amorphous Dy2Si2O7 on GaN by ML-r2SCAN with hybrid band edges (remark: a learned potential made the glass; this method failed a lab check; 4f levels left out) => conduction-band offset (Dy2Si2O7 minus GaN) 2.8 eV
CaZr10NiGe11 (space group P4/nmm, #129) by ML-DFT (r2SCAN) => E_f -0.8 eV/atom
Li3Be4Al4AgSe12 (space group P21, #4) by ML-hybrid DFT (HSE06) => predicted VBM–CBM gap 3.9 eV
Zn5O9 (space group P-1, #2), (121) facet by ML-r2SCAN+U+rVV10 => specific surface energy 0.9 J m⁻²
Cs2KPd3F12 (space group C2, #5) by ML-DFT (r2SCAN) => optical permittivity ε_opt 3.7
gallium(III) telluride (Ga2Te3) (space group Cmc21, #36) by ML-hybrid DFT (HSE06) => predicted VBM–CBM gap 1.2 eV
iridium (Ir) (space group Fm-3m, #225), dilute Ac impurity by ML-DFT (r2SCAN) => enthalpy of dissolution of the solute from its elemental form 3.1 eV
DyMoO4Cl (space group C2/m, #12) by ML-hybrid DFT (HSE06) => optical permittivity ε_opt 3.3
K8Cd3Si3NiSb5As4 (space group P-1, #2), temperature: 300 by ML-r2SCAN+rVV10 => average LTC at room temperature excluding isotope scattering, from r2SCAN Boltzmann transport calculations 0.6 W/m·K
HfAlSiOxNy glass (Hf:Al:Si = 55:41:4, O:N = 50:50) by ML-r2SCAN+rVV10 (remark: a learned potential made the glass) => E-modulus 170 GPa
AgGaTeSe (space group Cc, #9), (010) facet, from the bulk band edges by ML-r2SCAN+rVV10 => valence band maximum below the vacuum level 5.3 eV
LiGeSc4S8 (space group Cm, #8), V_{Sc}⁰ center, Sc-rich growth conditions by ML-DFT (r2SCAN) => energy of formation 6.4 eV
ordered FeTe1.5S0.5 (space group Pm, #6), (001) facet by ML-DFT (r2SCAN) => work function Φ 4.8 eV
AlCu gate electrode on amorphous hafnium silicate, with 4.5 O/nm² at the interface by ML-DFT (r2SCAN) (remark: a learned potential made the glass; this method failed a lab check) => eWF 4.2 eV
I4/mcm Fe2B(001) on P63/mmc MoTe2(0001) by ML-r2SCAN+rVV10 with HSE06 band edges (remark: this method failed a lab check) => Schottky barrier Φn 0.4 eV
aluminum fluoride (01-12) deposited on tin dioxide (110) by ML-r2SCAN+rVV10 (remark: this method failed a lab check) => W_sep 1.3 J m⁻²
PbTe2 (space group P-3m1, #164) by ML-DFT (r2SCAN) => plasma frequency 6.0 eV
Ir2TiAl (space group Fm-3m) by ML-DFT (r2SCAN) (remark: without LO-TO splitting) => highest optical phonon frequency at Γ 317 cm⁻¹
ZnHf2Si3Ta2O16 (space group C2) by ML-hybrid DFT (HSE06) => predicted VBM–CBM gap 5.5 eV
Ga91Si9 glass by an ML model of a learned potential => density 4.6 g/cm3
amorphous Mg54Si30Y9Ta7 oxide by ML-DFT (r2SCAN) (remark: a learned potential made the glass) => formation energy per atom -3.0 eV/atom
Pb3Gd2Zr3O12 (space group Im-3m), neutral Zr vacancy, Zr-rich by ML-DFT (r2SCAN) => energy of formation 13.5 eV
β-AlGaO3/β-Al1.5Ga0.5O3 on β-Ga2O3(001) by an ML model of a dielectric-dependent hybrid with spin–orbit coupling (remark: this method failed a lab check) => valence-band offset (β-AlGaO3 minus β-Al1.5Ga0.5O3) 0.2 eV
H solute in Pd at 650 K by ML-DFT (r2SCAN) => free energy of grain boundary segregation -0.1 eV
W24N47F (space group C2, #5) by ML-r2SCANh (remark: without LO-TO splitting) => highest optical phonon frequency at Γ 1242 cm⁻¹
MgAl2SiN4 (space group I-42m, #121), Zn_{Al} center by ML-DD-RSH-CAM (remark: further charges may be stable) => (0/+) CTL above the VBM 0.8 eV
amorphous Mg54Si36Ta6Sc4 oxide by ML-DFT (r2SCAN) (remark: a learned potential made the glass) => predicted band gap including tail states 4.2 eV
ScNb2O6 (space group P42/mnm, #136) by ML-DFT (r2SCAN) => shear modulus of elasticity 98 GPa
Ta6V3In2Ir (space group P2/m, #10), v_{Ta}⁰ center, Ta-rich growth conditions by ML-DFT (r2SCAN) => energy of formation 2.1 eV
lutetium tantalate (010) covered by ErMg(111) by ML-r2SCAN+rVV10 with HSE06 band edges (remark: this method failed a lab check; 4f levels left out) => Schottky barrier Φn 0.7 eV
Li2LaCu9 (space group P4/mbm), (001) surface by ML-DFT (r2SCAN) => specific surface energy 1.1 J m⁻²
Tl4CeY3S8 (space group R-3m, #166), Tl/Y site exchange, charge: 0 by ML-r2SCAN+rVV10 => swap energy ΔE_swap for two nearby atoms 1.2 eV